Machine-learning estimates, not calculations

* film of monoclinic TaSe3 (10-1) on cubic Ta (110): ML-predicted r²SCAN+rVV10 work of separation 2.59 J/m²
* film of tetragonal AlInAs2 (100) [zincblende (110)] on tetragonal NdOBr (001): ML-predicted r²SCAN+rVV10 work of separation 0.27 J/m²